{"compound": "RbTlBr4", "space_group": "I41/a", "method": "ML-r2SCAN+rVV10", "electron band mass [mₑ]": 0.61}
{"compound": "Mo1 O6 Sc1 Y1", "space_group": "P3̄1c", "method": "ML-r2SCAN", "electron band mass [mₑ]": 2.38}
{"compound": "Mn1 O6 Sb1 Sc1", "space_group": "P4₂nm", "method": "ML-r2SCAN+U", "electron band mass [mₑ]": 1.25}
{"compound": "Mg1 S6 Se2 Tl2", "space_group": "C2/m", "method": "ML-r2SCAN+rVV10", "electron band mass [mₑ]": 0.33}
{"compound": "BaThTe3", "space_group": "Pnma", "method": "ML-r2SCAN", "electron band mass [mₑ]": 0.62}
{"compound": "Ge1 Rh1 Se1", "space_group": "P2₁", "method": "ML-r2SCAN", "electron band mass [mₑ]": 1.16}
{"compound": "C₂₈H₃₀N₄O₂S₂", "space_group": "P1̄", "method": "ML-r2SCAN+rVV10", "electron band mass [mₑ]": 5.3}
{"compound": "RbKCdH4", "space_group": "C2/c", "method": "ML-r2SCAN", "electron band mass [mₑ]": 0.66}
{"compound": "Ba1 La2 Mg1 O5", "space_group": "Immm", "method": "ML-r2SCAN", "electron band mass [mₑ]": 0.83}
{"compound": "F5 Ni1 Sb1", "space_group": "C2/c", "method": "ML-r2SCAN+U", "electron band mass [mₑ]": 3.7}
{"compound": "KGaGeAs2", "space_group": "R3m", "method": "ML-r2SCAN+rVV10", "electron band mass [mₑ]": 0.162}
{"compound": "Cl6 In2 K3 Rb1", "space_group": "C2/m", "method": "ML-r2SCAN+rVV10", "electron band mass [mₑ]": 0.74}